Surrogate-model predictions

crystal & space group & case & functional & remark & result \\
\hline
zirconia & P2$_1$/c, No. 14 & cobalt diffusing interstitially, monoclinic, charge state +1 & ML-HSE06 & - & migration barrier 2.81 eV \\
4H-silicon carbide & - & Si$_\text{C}$-Na$_\text{i}$ & ML-estimated HSE06 & - & binding energy (neutral defects, positive if bound) 0.27 eV \\
HfZrO4 & Pc & Ag on Zr's site next to interstitial Na, an ordered alloy & surrogate HSE06 & - & binding energy (Ag$_\text{Zr}$′′ + Na$_\text{i}^{•}$ → (Ag$_\text{Zr}$-Na$_\text{i}$)′, positive if bound) 0.94 eV \\
ZB indium phosphide & - & W$_\text{In}$-Fe$_\text{i}$ & estimated HSE06 & - & binding energy (Fermi level at the conduction band minimum, positive if bound) 0.51 eV \\
sinoite (disilicon dinitride oxide) & - & Ca$_\text{Si}$-Vac$_\text{Si}$ & ML-predicted HSE06 & shallow levels aren't counted & E$_c$ − ε(-1/-2) 3.51 eV \\
wurtzite GaN & P63mc & interstitial H next to interstitial Ni & ML-HSE06 & - & binding energy (H$_\text{i}^{•}$ + Ni$_\text{i}^{••}$ → (H$_\text{i}$-Ni$_\text{i}$)$^{•••}$, positive if bound) -0.9 eV \\
alpha-quartz SiO2 & P3221 & Be on Si's site next to C on Si's site & surrogate HSE06 & - & binding energy (Be$_\text{Si}^{×}$ + C$_\text{Si}^{•}$ → (Be$_\text{Si}$-C$_\text{Si}$)$^{•}$, positive if bound) 1.35 eV \\
gallium oxide & C2/m, No. 12 & helium diffusing interstitially, β-phase, charge state 0 & ML-predicted HSE06 & - & migration barrier 0.56 eV \\
germanium-I & - & N$_\text{Ge}$-Te$_\text{Ge}$ & ML-HSE06 & - & binding energy (Fermi level at the conduction band minimum, positive if bound) 1.77 eV \\
rutile SnO2 & P42/mnm & I on O's site next to Sb on Sn's site & ML-estimated HSE06 & - & binding energy (neutral defects, positive if bound) -0.51 eV \\
argutite (germanium dioxide) & - & Ga$_\text{Ge}$-Zn$_\text{Ge}$ & ML-estimated HSE06 & - & binding energy (Ga$_\text{Ge}^{×}$ + Zn$_\text{Ge}^{•}$ → (Ga$_\text{Ge}$-Zn$_\text{Ge}$)$^{•}$, positive if bound) 0.56 eV \\
wurtzite ZnO & P63mc & F on O's site next to Sb on Zn's site & estimated HSE06 & - & binding energy (F$_\text{O}^{•}$ + Sb$_\text{Zn}^{•}$ + e⁻ → (F$_\text{O}$-Sb$_\text{Zn}$)$^{•}$, positive if bound) 0.19 eV \\
monoclinic hafnium oxide & - & As$_\text{Hf}$-H$_\text{i}$ & estimated HSE06 & - & binding energy (As$_\text{Hf}$′ + H$_\text{i}^{•}$ → (As$_\text{Hf}$-H$_\text{i}$)$^{×}$, positive if bound) 0.86 eV \\
theta-Al2O3 & C2/m & La on Al's site next to interstitial Co & surrogate HSE06 & - & binding energy (La$_\text{Al}^{×}$ + Co$_\text{i}^{••}$ → (La$_\text{Al}$-Co$_\text{i}$)$^{••}$, positive if bound) 0.22 eV \\
diamond (carbon) & - & Be$_\text{C}$-Ga$_\text{C}$ & ML-HSE06 & shallow levels aren't counted & ε(-1/-2) − E$_v$ 4.91 eV \\
aluminum nitride & P6$_3$mc, No. 186 & chromium diffusing interstitially, wurtzite, charge state +1 & surrogate HSE06 & - & migration barrier 2.09 eV \\